Rough figures, taken from calculations and perturbed at random

{"formula": "polar orthorhombic HfO2", "case": "Fe_i diffusion, neutral, unpaired electrons: 2", "xc": "approximate r²SCAN", "migration barrier (along [0 0 1]) [eV]": 1.01}
{"formula": "zinc-blende ZnSe", "case": "W_i diffusion, +3 charge state, unpaired electrons: 3", "xc": "approximate HSE", "migration barrier (in all three dimensions) [eV]": 1.77}
{"formula": "bixbyite Y2O3", "case": "vacancy-assisted diffusion of substitutional La on Y sites, -3 charge state", "xc": "approximate HSE", "migration barrier (in all three dimensions) [eV]": 2.98}
{"formula": "YOF", "sg": "R-3m", "case": "vanadium migration by the interstitial mechanism, rhombohedral, charge +2, unpaired electrons: 3", "xc": "approximate r²SCAN", "remark": "r2SCAN's barrier changed by +0.32 eV from the smaller supercell to the larger, so it may not be converged in the cell's size; In r2SCAN the search met a form with two or more host atoms on other elements' sites, 3.3 eV under the path's top", "migration barrier (in all three dimensions) [eV]": 3.94}
{"formula": "InP", "sg": "F-43m", "case": "Cl migration by the interstitial mechanism, zinc-blende, charge -1", "xc": "approximate r²SCAN", "migration barrier (in all three dimensions) [eV]": 0.86}
{"formula": "rock-salt TiN", "case": "vacancy-assisted diffusion of substitutional Ni on Ti sites", "xc": "approximate r²SCAN", "migration barrier (in all three dimensions) [eV]": 2.61}
{"formula": "fcc Rh", "case": "vacancy-assisted diffusion of substitutional Ge on Rh sites", "xc": "approximate r²SCAN", "migration barrier (in all three dimensions) [eV]": 1.23}
{"formula": "fcc Ir", "case": "vacancy-assisted diffusion of substitutional Mn on Ir sites", "xc": "approximate r²SCAN", "migration barrier (in all three dimensions) [eV]": 2.39}
{"formula": "bulk 2H-WSe2", "case": "As_i diffusion, neutral, unpaired electrons: 1", "xc": "approximate HSE", "migration barrier (within the (0 0 1) plane) [eV]": 0.98}
{"formula": "diamond-cubic C", "case": "Mo_i diffusion, neutral", "xc": "approximate HSE", "remark": "At the highest saddle the closed shell isn't the lowest electronic state", "migration barrier (in all three dimensions) [eV]": 4.18}
{"formula": "fluorite-type NiSi2", "case": "vacancy-assisted diffusion of substitutional Mn on Ni sites", "xc": "approximate r²SCAN", "remark": "The final single points moved r2SCAN's barrier by +0.35 eV, so it depends on the k-points, or on which electronic state a run finds; In r2SCAN the search met a form with two or more host atoms on other elements' sites, 1.5 eV under the path's top; The r2SCAN search in 96 sites also met a path whose top is at only about 3.0 eV", "migration barrier (in all three dimensions) [eV]": 3.86}
{"formula": "bixbyite Sc2O3", "case": "Mn_i diffusion, +3 charge state, unpaired electrons: 4", "xc": "approximate HSE", "migration barrier (in all three dimensions) [eV]": 1.47}
{"formula": "zircon-type HfSiO4", "case": "Al_i diffusion, +1 charge state", "xc": "approximate r²SCAN", "migration barrier (in all three dimensions) [eV]": 1.74}
{"formula": "TiO2", "sg": "I41/amd", "case": "Co migration by the interstitial mechanism, anatase, charge +3, unpaired electrons: 2", "xc": "approximate r²SCAN", "migration barrier (in all three dimensions) [eV]": 0.92}
{"formula": "4H-SiC", "case": "vacancy-assisted diffusion of substitutional Ge on Si sites, -2 charge state, unpaired electrons: 2", "xc": "approximate r²SCAN", "migration barrier (within the (0 0 1) plane) [eV]": 2.93}
{"formula": "bulk 2H-MoS2", "case": "He_i diffusion, neutral", "xc": "approximate r²SCAN", "migration barrier (within the (0 0 1) plane) [eV]": 0.94}
{"formula": "fcc Au", "case": "vacancy-assisted diffusion of substitutional Re on Au sites", "xc": "approximate r²SCAN", "migration barrier (in all three dimensions) [eV]": 1.84}
{"formula": "ZnO", "sg": "P63mc", "case": "Ta migration by the interstitial mechanism, wurtzite, charge +5", "xc": "approximate HSE", "remark": "In r2SCAN a form with the displaced host atom further from the guest, or the host further rearranged, lies up to 0.8 eV below the lowest compact form", "migration barrier (within the (0 0 1) plane) [eV]": 1.81}
{"formula": "rutile GeO2", "case": "vacancy-assisted diffusion of substitutional Zr on Ge sites, -4 charge state", "xc": "approximate HSE", "migration barrier (along [1 1 0]) [eV]": 2.95}
{"formula": "zinc-blende BAs", "case": "W_i diffusion, neutral", "xc": "approximate r²SCAN", "remark": "In r2SCAN the search met a form with two or more host atoms on other elements' sites, 2.8 eV under the path's top", "migration barrier (in all three dimensions) [eV]": 3.01}
{"formula": "Si3N4", "sg": "P63/m", "case": "S migration by the interstitial mechanism, β-phase, charge 0", "xc": "approximate HSE", "migration barrier (along [0 0 1]) [eV]": 0.93}
{"formula": "θ-Al2O3", "case": "vacancy-assisted diffusion of substitutional Y on Al sites, -3 charge state", "xc": "approximate HSE", "migration barrier (along [0 1 0]) [eV]": 3.34}
{"formula": "monoclinic ZrO2", "case": "vacancy-assisted diffusion of substitutional Ga on Zr sites, -5 charge state", "xc": "approximate HSE", "remark": "The guest and the vacancy have formal charges of one sign, so they may repel, and be kept together only by the definition", "migration barrier (along [0 1 0]) [eV]": 2.35}
{"formula": "zinc-blende AlAs", "case": "Hf_i diffusion, +1 charge state, unpaired electrons: 3", "xc": "approximate r²SCAN", "remark": "If the spin changes on the way, to 1 unpaired electrons, the barrier in r2SCAN could be as low as 1.39 eV", "migration barrier (in all three dimensions) [eV]": 1.99}
{"formula": "diamond-cubic Ge", "case": "O_i diffusion, neutral", "xc": "approximate r²SCAN", "remark": "At the highest saddle the closed shell isn't the lowest electronic state", "migration barrier (in all three dimensions) [eV]": 2.1}
{"formula": "tetragonal SrTiO3", "case": "S_i diffusion, neutral", "xc": "approximate r²SCAN", "migration barrier (in all three dimensions) [eV]": 0.93}
{"formula": "C54 TiSi2", "case": "vacancy-assisted diffusion of substitutional W on Ti sites", "xc": "approximate r²SCAN", "remark": "In r2SCAN the search met a form with two or more host atoms on other elements' sites, 1.3 eV under the path's top", "migration barrier (in all three dimensions) [eV]": 5.6}
{"formula": "ordered ferroelectric Hf0.5Zr0.5O2", "case": "Co_i diffusion, neutral, unpaired electrons: 1", "xc": "approximate HSE", "migration barrier (along [1 0 0]) [eV]": 1.56}
{"formula": "WS2", "sg": "P63/mmc", "case": "Mo migration by the interstitial mechanism, bulk 2H, charge +1, unpaired electrons: 5", "xc": "approximate HSE", "remark": "r2SCAN's barrier changed by -0.10 eV from the smaller supercell to the larger, so it may not be converged in the cell's size", "migration barrier (within the (0 0 1) plane) [eV]": 0.13}
{"formula": "β-Ga2O3", "case": "Sb_i diffusion, +5 charge state", "xc": "approximate r²SCAN", "remark": "r2SCAN's barrier changed by +0.42 eV from the smaller supercell to the larger, so it may not be converged in the cell's size; In r2SCAN a form with the displaced host atom further from the guest, or the host further rearranged, lies up to 0.7 eV below the lowest compact form; The r2SCAN search in 90 sites also met a path whose top is at only about 1.3 eV", "migration barrier (along [0 0 1]) [eV]": 1.53}
{"formula": "hexagonal BN", "case": "Ni_i diffusion, neutral", "xc": "approximate r²SCAN", "migration barrier (within the (0 0 1) plane) [eV]": 0.06}
{"formula": "zinc-blende GaP", "case": "Zn_i diffusion, +2 charge state", "xc": "approximate r²SCAN", "migration barrier (in all three dimensions) [eV]": 1.23}